Surrogate-model predictions

[estimated r2SCAN+rVV10] cubic YH₂(110) grown on hexagonal NbB₂(0001): interfacial work of separation = 2.44 J/m²
[estimated r2SCAN+rVV10] P63/mmc Hf2S(0001) on Cmcm Nb2B3(111): interfacial work of separation = 4.05 J/m²
[estimated r2SCAN+rVV10] I-42d AgAlSe2(101) on P42/mnm ZnF2(110): interfacial work of separation = 0.45 J/m²
[estimated r2SCAN+rVV10] P63/mmc Ti3Al(10-10) on F-43m InAs(110) (remark: this method failed a lab check: work of separation): interfacial work of separation = 2.34 J/m²
[estimated r2SCAN+rVV10] hexagonal NdGa₂(101̄2) grown on tetragonal ZnIn₂Te₄(100) (remark: this method failed a lab check: work of separation): interfacial work of separation = 1.39 J/m²
[estimated r2SCAN+rVV10] tetragonal TiGa₃(101) grown on cubic Mo₃Ge(110): interfacial work of separation = 4.26 J/m²
[estimated r2SCAN+rVV10] tetragonal TaNi₂(001) grown on cubic KCl(100) (remark: this method failed a lab check: work of separation): interfacial work of separation = 0.49 J/m²
[estimated r2SCAN+rVV10] hexagonal AlTi₄N₃(0001) grown on orthorhombic ZnAs(100) (remark: this method failed a lab check: work of separation): interfacial work of separation = 3.1 J/m²
[estimated r2SCAN+rVV10] cubic AuZn(111) grown on rhombohedral LaCuO₃(011̄2): interfacial work of separation = 3.52 J/m²
[estimated r2SCAN+rVV10] hexagonal YB₂(101̄1) grown on tetragonal ZnF₂(100) (remark: this method failed a lab check: work of separation): interfacial work of separation = 2.49 J/m²
[estimated r2SCAN+rVV10] cubic KF(100) grown on cubic BaZrO₃(100): interfacial work of separation = 0.88 J/m²
[estimated r2SCAN+rVV10] orthorhombic Ag₃Sn(001) grown on rhombohedral Ca₂PI(101̄4) (remark: this method failed a lab check: work of separation): interfacial work of separation = 0.73 J/m²
[estimated r2SCAN+rVV10] Fm-3m HfB12(110) on Pm-3n Nb3Sn(110): interfacial work of separation = 6.09 J/m²
[estimated r2SCAN+rVV10] cubic NbIr₃(111) grown on hexagonal Ta₂GaC(0001): interfacial work of separation = 5.94 J/m²
[estimated r2SCAN+rVV10] Fdd2 Y3Ge5(011) on I41/amd YSi2(001): interfacial work of separation = 1.97 J/m²
[estimated r2SCAN+rVV10] P63/mmc CrSb(0001) on P6/mmm LaCu2(0001): interfacial work of separation = 3 J/m²
[estimated r2SCAN+rVV10] F-43m HoNiSb(110) on C2/m SrBi2O4(100): interfacial work of separation = 1.18 J/m²
[estimated r2SCAN+rVV10] cubic Cu(111) grown on hexagonal GaN(101̄0) (remark: this method failed a lab check: work of separation): interfacial work of separation = 1.99 J/m²
[estimated r2SCAN+rVV10] tetragonal MoB(001) grown on cubic GeTe(110) (remark: this method failed a lab check: work of separation): interfacial work of separation = 1.63 J/m²
[estimated r2SCAN+rVV10] I4/mmm Ba2ZrO4(110) on Fm-3m PbSe(110): interfacial work of separation = 0.76 J/m²
[estimated r2SCAN+rVV10] cubic ScPd₃(100) grown on tetragonal NbP(103): interfacial work of separation = 3.1 J/m²
[estimated r2SCAN+rVV10] I4/mcm Fe2B(101) on F-43m AlAs(111)A (remark: this method failed a lab check: work of separation): interfacial work of separation = 1.87 J/m²
[estimated r2SCAN+rVV10] hexagonal MgB₂(101̄0) grown on tetragonal MnF₂(101) (remark: this method failed a lab check: work of separation): interfacial work of separation = 1.57 J/m²
[estimated r2SCAN+rVV10] tetragonal Gd₂BiO₂(001) grown on cubic LiZnP(110) (remark: this method failed a lab check: work of separation): interfacial work of separation = 1.44 J/m²